Properties predicted by machine learning for known or invented materials (not calculations)

With ML-r²SCAN, we obtain for AlP(001) with a TaRu overlayer an interfacial energy of 0.70 J m-2. Calculations on AlSb(110) with a HfRh3 overlayer with ML-r²SCAN yield an interfacial energy of 0.10 J m-2. With ML-r²SCAN, we obtain for 3C-SiC(001) with a Zr2Ag overlayer an interfacial energy of 1.18 J m-2. Calculations on GaP(001) with a TiAl2 overlayer with ML-r²SCAN yield an interfacial energy of 0.72 J m-2.